Crystal  Space group  Case  Method  Remark  Result
BaS  P6$_3$mc  (10-10)-oriented surface  ML-r2SCAN+rVV10  -  ionization energy 4.2 eV
C₇H₅AlCl₂O₂  P1̄  -  ML-r2SCAN+rVV10  -  bulk modulus K 11 GPa
hexagonal Ho (10-10) on a cubic SrSe (100) substrate  -  -  ML-r2SCAN+rVV10 with HSE06 band edges  this method failed a lab check; 4f levels left out  n-SBH 0.2 eV
GaVTaC  P-3m1  -  ML-r2SCAN  -  estimated energy gap 0.0 eV
Ca5LaMnP5  P213  -  ML-r2SCAN+rVV10  -  shear elastic modulus 34 GPa
WMgInB2  Pmmn  -  ML-r2SCAN  -  bulk modulus K 126 GPa
InMg$_3$N$_3$  P6$_3$/mmc  (11-20)-oriented surface, from the bulk band edges  ML-r2SCAN  -  ionization energy 4.6 eV
Ni$_3$Co$_8$Ga$_3$  R3  -  ML-r2SCAN  -  shear elastic modulus 78 GPa
Zn$_3$Be$_3$Dy$_2$Se$_9$  Pnma  -  ML-r2SCAN+rVV10  without LO-TO splitting  highest-frequency Γ mode without LO–TO splitting 555 cm-1
RbNaH3  P21/c  neutral Na vacancy, Na-rich  ML-r2SCANh  -  E$_f$ 2.1 eV
amorphous Hf98Mg2 oxide  -  -  ML-r2SCAN  a learned potential made the glass  dielectric constant κ (static) 19
Sr$_2$VP$_3$O$_{12}$  C2/c  -  ML-r2SCAN+rVV10  -  shear elastic modulus 44 GPa
LaSbO$_4$  Cmmm  temperature: 300 K  ML-r2SCAN  -  monoisotopic lattice thermal conductivity 10 W m⁻¹ K⁻¹
NdK$_2$Te$_2$S$_7$  P2$_1$/c  -  ML-r2SCAN+rVV10  -  electron effective mass 0.9 m_e
Co$_3$Si$_4$  Pnma  (011)-oriented surface  ML-r2SCAN  -  work function 4.8 eV
Dy₃IrGa₂TiGe₂  Amm2  -  ML-r2SCAN  -  bulk modulus K 106 GPa
AgPrAs$_2$  P4/nmm  (102)-oriented surface  ML-RPBE  -  ΔE_Cl (RPBE) -1.6 eV
a-ZrO$_2$–crystalline TaZrC$_2$ interface  -  -  ML-r2SCAN  a learned potential made the glass  unrelaxed work of separation 2.1 J/m^2
ZrNi2Ga on diamond(001)  -  -  ML-r2SCAN with HSE06 band edges  this method failed a lab check  n-SBH 4.2 eV
Hf$_3$B$_4$Se  P-6m2  -  ML-r2SCAN  -  intraband plasma energy at the r2SCAN level 3.2 eV
LiKGeF$_6$  P312  (0001)-oriented surface  ML-r2SCAN+rVV10  -  surface energy 0.4 J/m^2
HgCdS  P2$_1$/m  -  ML-r2SCANh  -  estimated energy gap 1.1 eV
amorphous Pt93Y7 oxide  -  -  ML-r2SCAN+rVV10  a learned potential made the glass  ρ 7.7 g/cm³
non-crystalline yttrium silicon niobium oxide (Si/(Y+Si+Nb) = 0.31, Nb/(Y+Si+Nb) = 0.09)  -  -  ML-r2SCAN+rVV10  a learned potential made the glass  ρ 4.5 g/cm³